Surrogate-model predictions

Cu2MgSiS4 (110)/RuSb2 (010) by ML-estimated r2SCAN+rVV10 -> work of separation 0.46 J m-2
Cu2ZnSnS4 (100)/t-ZrO2 (100) by ML-estimated r2SCAN+rVV10 -> work of separation 0.46 J m-2
I4/mmm In(101) on P4/nmm LaSF(101) by ML-estimated r2SCAN+rVV10 (remark: this method failed a lab check: work of separation) -> work of separation 0.57 J m-2
RhSi (111)/CoSi2 (111) by ML-estimated r2SCAN+rVV10 -> work of separation 4.01 J m-2
Pd3Te2 (110)/Ca2Sn (001) by ML-estimated r2SCAN+rVV10 (remark: this method failed a lab check: work of separation) -> work of separation 1.81 J m-2
Hf (0001)/Na2O (111) by ML-estimated r2SCAN+rVV10 (remark: this method failed a lab check: a work of adhesion's change between two substrates) -> work of separation 0.62 J m-2
TaB (010)/AuZn (110) by ML-estimated r2SCAN+rVV10 -> work of separation 3.62 J m-2
Pnma PdGe(111) on P63/mmc Nd(0001) by ML-estimated r2SCAN+rVV10 -> work of separation 2.91 J m-2